Machine-learning estimates for known or invented materials (not first-principles results).

ML-r²SCAN predicts that the Ba2KRuO6(100) surface in I4/m has a surface energy per unit area of 0.52 J/m2.

ML-r²SCAN predicts that the YSb3S6(011) surface in Pmn21 has a surface energy per unit area of 0.22 J/m2.

ML-GGA-PBEsol predicts that the ZnIn2Ga8(001) surface in P4/mmm has a surface energy per unit area of 0.48 J/m2.

ML-r2SCAN+rVV10 predicts that the (013) surface of AgScSnSe4 in Imma has a surface energy per unit area of 0.54 J/m2.

ML-r2SCAN+rVV10 predicts that the RbAsSe2(11-2) surface in P21/c has a surface energy per unit area of 0.26 J/m2.

ML-r2SCAN+rVV10 predicts that the (112) surface of RbPbBr2Cl in I4/mcm has a surface energy per unit area of 0.23 J/m2.

ML-r2SCAN+rVV10 predicts that the BaSrO2(100) surface in I41/amd has a surface energy per unit area of 0.58 J/m2.

ML-r2SCAN+rVV10 predicts that the TlZn5O(OH)6F5(101) surface in Pm has a surface energy per unit area of 0.74 J/m2.

ML-r2SCAN+rVV10 predicts that the AgZn3ScSe5(130) surface in C2221 has a surface energy per unit area of 0.54 J/m2.

ML-r2SCAN+rVV10 gives the (010) surface of TaMoFeCoSi2 in Pmn21 a surface energy per unit area of 3.15 J/m2.

ML-r²SCAN predicts that the (211) surface of AlSn7 in P-43m has a surface energy per unit area of 0.67 J/m2.

ML-r²SCAN gives the Zr3TaGa8(11-26) surface in R3m a surface energy per unit area of 1.32 J/m2.